Estimated by a model fitted to DFT

Within ML-r²SCAN+rVV10, the Ir(110)/orthorhombic CsPbBr3(010) interface (remark: this method failed a lab check: work of separation) is found to have an ideal work of separation (W_sep) of 1.72 J m-2.
the Bi2O2S(021)/Nd2O2Se(0001) interface was studied in ML-r²SCAN+rVV10, where its ideal work of separation (W_sep) equals 0.83 J m-2.
P63/mcm Hf5Al3N(10-10) on R32 Ni3Se2(10-11) was studied in ML-r²SCAN+rVV10, where its ideal work of separation (W_sep) equals 2.28 J m-2.
Within ML-r²SCAN+rVV10, the HfMo2(110)/Cs2ZrCl6(110) interface (remark: this method failed a lab check: work of separation) is found to have an ideal work of separation (W_sep) of 0.92 J m-2.
the hexagonal BN(0001)/PbSe(110) interface was studied in ML-r²SCAN+rVV10, where its ideal work of separation (W_sep) equals 0.33 J m-2.
Within ML-r²SCAN+rVV10, the Pt2Si3(0001)/Si(111) interface (remark: this method failed a lab check: work of separation) is found to have an ideal work of separation (W_sep) of 3.12 J m-2.
Pmmn Ag3Sn(100) on Pm-3m Ti3AlC(111) was studied in ML-r²SCAN+rVV10, where its ideal work of separation (W_sep) equals 2.9 J m-2.
Within ML-r²SCAN+rVV10, the Bi4Se3(0001)/SrZn2P2(0001) interface (remark: this method failed a lab check: work of separation) is found to have an ideal work of separation (W_sep) of 0.58 J m-2.
an Y(0001) coating on WSi2(001) (molybdenum disilicide type) was studied in ML-r²SCAN+rVV10 (remark: this method has passed no lab check, and failed one on pairs that react), where its separation work equals 3.91 J m-2.
Cmcm HfTe5(021) on P63/mmc Re(10-11) was studied in ML-r²SCAN+rVV10, where its ideal work of separation (W_sep) equals 2.63 J m-2.
the RbAu(110)/Ge(100) interface was studied in ML-r²SCAN+rVV10, where its ideal work of separation (W_sep) equals 1.27 J m-2.
the MgO(100)/K2MgH4(001) interface was studied in ML-r²SCAN+rVV10, where its ideal work of separation (W_sep) equals 0.42 J m-2.